These calculated values have been blurred a little, so none is exact

α-quartz SiO2, Mg_Si-S_O pair
functional: approximate HSE06
remark: Mg_Si–S_O(+3) has rearranged away from the named sites; Mg_Si–S_O(+3) may not be converged; the host may rearrange around Mg_Si–S_O(+3)
+3/+2 level, VBM-referenced: 0.59 eV

wurtzite AlN, Zr substituting for Al directly beside Ga occupying one Al site
functional: approximate HSE06
thermodynamic +1/0 level above the valence band: 4.18 eV

4H-SiC (P63mc), substitutional C on the Si site and Ge on the Si sublattice on neighbouring sites
functional: approximate HSE06
binding energy of the neutral pair: 0.16 eV

ZnTe, Al on interstitial sites carrying total charge +1, zinc-blende
functional: approximate r2SCAN
migration enthalpy (in all three dimensions): 0.77 eV

HfO2 (Pca21), 0 state of diffusing Ni interstitials, polar orthorhombic
functional: approximate r2SCAN
activation energy for migration (along [0 0 1]): 0.6 eV

wurtzite GaN (P63mc), C substituting for Ga and the C_Ga substitutional defect side by side
functional: approximate HSE06
energy lowering upon pairing, C_Ga(+1) + C_Ga(+1) → C_Ga–C_Ga(+2): 0.7 eV

bixbyite Sc2O3, diffusing P interstitials [-1]
functional: approximate r2SCAN
hopping barrier for long-range diffusion (in all three dimensions): 1.65 eV

sapphire (Al2O3), first-neighbour pair formed by substitutional Si on the Al site and the Ti-on-Al substitution
functional: approximate HSE06
energy of the -3/-4 transition below the conduction band bottom: -0.35 eV

β-Si3N4 (P63/m), 1NN complex of substitutional Mg on the Si site with Ti on the Si sublattice
functional: approximate HSE06
binding energy with pair and constituents neutral: 0.61 eV

BN (F-43m), interstitial Hf atoms carrying total charge +2, zinc-blende
functional: approximate r2SCAN
migration barrier (in all three dimensions): 3.68 eV

β-Ga2O3, F_O-V_O pair
functional: approximate HSE06
binding energy (positive if they attract) (F_O(+1) + v_O(0) → F_O–v_O(+1)): 0.34 eV

YOF, Ti interstitial in the +2 charge state, rhombohedral, unpaired electrons: 2
functional: approximate r2SCAN
remark: 1 of the search's elastic bands or relaxations gave no result, which could hide a lower path; r2SCAN's barrier changed by +0.44 eV from the smaller supercell to the larger, so it may not be converged in the cell's size; In r2SCAN the search met a form with two or more host atoms on other elements' sites, 3.8 eV under the path's top
rate-limiting migration barrier (within the (0 0 1) plane): 4.58 eV

diamond cubic Si, Bi occupying one Si site as a nearest neighbour of N at an interstitial site
functional: approximate HSE06
pair binding energy for a Fermi level at mid-gap: 0.65 eV

rutile GeO2, Ta_Ge with a neighbouring V_Ge in charge state -3
functional: approximate r2SCAN
migration enthalpy (along [0 0 1]): 4.3 eV

zinc-blende ZnS, diffusing Li interstitials with charge +1
functional: approximate r2SCAN
migration barrier (in all three dimensions): 0.51 eV

bixbyite Y2O3, nearest-neighbor pair of F on the O site and a F_O substitution
functional: approximate HSE06
transition level below conduction band (0/-1): 0.53 eV

rutile TiO2, interstitial Si atoms carrying total charge +4
functional: approximate r2SCAN
diffusion barrier (along [0 0 1]): 0.19 eV

crystalline InGaZnO4, with Ga and Zn ordered in rows, Sn on In's site next to a vacancy of Ga
functional: approximate HSE06
remark: Sn_In–v_Ga(+2) can rearrange into a lower defect; the host may rearrange around Sn_In–v_Ga(+2); the host may rearrange around Sn_In–v_Ga(+1)
CBM-referenced depth of ε(+2/+1): 2.91 eV

cubic In2O3, N replacing an O atom beside Mo substituting for In
functional: approximate HSE06
remark: the host may rearrange around Mo_In–N_O(+7); Mo_In–N_O(+7) may not be converged; the host may rearrange around Mo_In–N_O(+4)
thermodynamic +7/+4 level above the valence band: 0.68 eV

hexagonal La2O3, Ge on La's site next to a vacancy of O
functional: approximate HSE06
binding energy for E_F pinned at the host's own trapped hole's level: 0.62 eV

C (Fd-3m), -1 state of Sb_C bound to a nearest-neighbour C vacancy, diamond-cubic
functional: approximate r2SCAN
remark: r2SCAN's barrier changed by -0.91 eV from the smaller supercell to the larger, so it may not be converged in the cell's size
rate-limiting migration barrier (in all three dimensions): 10.02 eV

monoclinic ZrO2, Cl_O-Nb_Zr complex
functional: approximate HSE06
ε(+4/+2) above the valence band maximum: 0.38 eV

Hf0.5Zr0.5O2 in hafnia's polar orthorhombic form, with Hf and Zr in alternate (001) planes, complex of Sr occupying one Hf site and Ta occupying one Hf site at nearest-neighbour separation
functional: approximate HSE06
remark: some electrons of Sr_Hf–Ta_Hf(-5) may be the host's own; Sr_Hf–Ta_Hf(-5) may not be converged
-3/-5 thermodynamic level (from VBM): 5.68 eV

zinc-blende GaAs, interstitial Sn in charge state +2
functional: approximate r2SCAN
migration barrier (in all three dimensions): 0.99 eV

rock-salt MgO, first-neighbour pair formed by a vacancy on the Mg sublattice and substitutional Na on the Mg site
functional: approximate HSE06
ε(-1/-2) − E_V: 1.07 eV

bulk 2H-WS2, V_W-H_i pair
functional: approximate HSE06
remark: v_W–H_i(-3) may not be converged; at or just beyond a band edge in HSE06
transition level above valence band (-2/-3): 0.9 eV